Machine-learned estimates follow: all values approximate what the named method would give, and none is a calculation or measurement. Some random noise has been added.

Question: For substitutional As at the interface between RhGe (MnP type) and Si(001) (remark: an idealized interface), what is the segregation energy per atom (most stable interface position minus a position inside the semiconductor) in ML-predicted DFT-r2SCAN? Answer: about -0.7 eV.
Property: solute segregation energy (energy with the dopant at its preferred interface site less that with it in the semiconductor); system: the Zr interstitial at the SiGe(110) face beneath a layer of Ba (bcc) (remark: an idealized interface); ML-predicted DFT-r2SCAN value: -2.5 eV.
Estimated segregation energy per dopant atom for Nb at an interstitial site at an interface site in the amorphous Ho0.7Si0.3O1.41N0.16/Ge(001) stack (remark: an idealized interface; a learned potential made the glass) (ML-predicted DFT-r2SCAN): -7.63 eV.
Based on ML-predicted DFT-r2SCAN, the segregation energy (best interface site versus semiconductor bulk, negative values favour pile-up) for a substitutional Al atom at the V3Si/SiGe(110) interface (remark: an idealized interface) is estimated at -0.50 eV.
The entry for the Ru interstitial at the interface of SiGe(001) with an overlayer of In (remark: an idealized interface) records the ML-predicted DFT-r2SCAN dopant segregation energy (best interface site relative to the semiconductor interior, negative if the interface is preferred) as -0.8 eV.
